Values estimated by a neural network for real and hypothetical materials (not simulated directly)

## Li2MgSi (P-43m)
ML-r²SCAN results
F$_{vib}$ including zero-point energy at 200 K: 36.5 meV per atom

## Si$_{2}$SeO$_{6}$ (Pnnm, #58)
ML-r²SCAN results
F$_{vib}$ including zero-point energy at 200 K: 85.6 meV per atom

## Sc$_{2}$GaC MAX phase
ML-r²SCAN results
F$_{vib}$ including zero-point energy at 200 K: 33.1 meV per atom

## BiCoO$_{3}$ (Pnma, #62)
ML-r²SCAN results
F$_{vib}$ including zero-point energy at 200 K: 38.1 meV per atom

## Au$_{2}$CSe (P1, #1)
ML-r²SCAN results
F$_{vib}$ including zero-point energy at 200 K: 14.5 meV per atom

## Na$_{7}$Lu$_{3}$Si$_{3}$Te$_{2}$O$_{18}$ (Pnma, #62)
ML-r²SCAN results
F$_{vib}$ including zero-point energy at 200 K: 54.9 meV per atom

## K$_{4}$InCl$_{5}$ (C2/m, #12)
ML-r²SCAN+rVV10 results
F$_{vib}$ including zero-point energy at 200 K: -14.5 meV per atom

## LaTe$_{2}$ (C2/m, #12)
ML-r²SCAN+rVV10 results
F$_{vib}$ including zero-point energy at 200 K: -22.9 meV per atom

## Ba2P3Br (C2/c)
ML-r²SCAN results
F$_{vib}$ including zero-point energy at 200 K: 1.5 meV per atom

## LiIn3GaP3TeS (C2)
ML-r²SCAN results
F$_{vib}$ including zero-point energy at 200 K: 14.3 meV per atom

## Ag(SO3)2 (P21/c)
ML-r²SCAN+rVV10 results
F$_{vib}$ including zero-point energy at 200 K: 72.4 meV per atom

## V$_{3}$Sn$_{4}$Te$_{12}$Pb$_{2}$ (Cm, #8)
ML-r²SCAN+rVV10 results
F$_{vib}$ including zero-point energy at 200 K: -21.2 meV per atom

## NbAl3Cr4 (P-43m)
ML-r²SCAN results
F$_{vib}$ including zero-point energy at 200 K: 29.6 meV per atom

## AlBiO$_{3}$ (Pnma, #62)
ML-r²SCAN results
F$_{vib}$ including zero-point energy at 200 K: 51.9 meV per atom

## Ru$_{2}$O$_{3}$ (R$\bar{3}$c, #167)
ML-r²SCAN+U results
F$_{vib}$ including zero-point energy at 200 K: 65.0 meV per atom

## Cs$_{4}$UO$_{2}$(PO$_{4}$)$_{2}$ (P4$_{2}$/nmc, #137)
ML-r²SCAN results
F$_{vib}$ including zero-point energy at 200 K: 42.5 meV per atom

## Ba$_{3}$As$_{10}$O$_{20}$ (P2$_{1}$/c, #14)
ML-r²SCAN results
F$_{vib}$ including zero-point energy at 200 K: 46.4 meV per atom

## Lu2O2S (P-3m1)
ML-r²SCAN results
F$_{vib}$ including zero-point energy at 200 K: 37.5 meV per atom

## TaAg14S2O7 (F-43m)
ML-r²SCAN results
F$_{vib}$ including zero-point energy at 200 K: 4.2 meV per atom

## InCr$_{5}$Se$_{8}$ (Cm, #8)
ML-r²SCAN+rVV10 results
F$_{vib}$ including zero-point energy at 200 K: 6.5 meV per atom

## C10H14B2Br4MnN2O4 (P-1)
ML-r²SCAN+rVV10 results
F$_{vib}$ including zero-point energy at 200 K: 181.9 meV per atom

## RaAc$_{2}$Mn$_{2}$O$_{7}$ (I4/mmm, #139)
ML-r²SCAN+U results
F$_{vib}$ including zero-point energy at 200 K: 32.9 meV per atom

## MnGa$_{2}$WO$_{8}$ (Cmmm, #65)
ML-r²SCAN+U results
F$_{vib}$ including zero-point energy at 200 K: 65.4 meV per atom

## Sc$_{2}$Fe (Fd$\bar{3}$m, #227)
ML-r²SCAN results
F$_{vib}$ including zero-point energy at 200 K: 10.1 meV per atom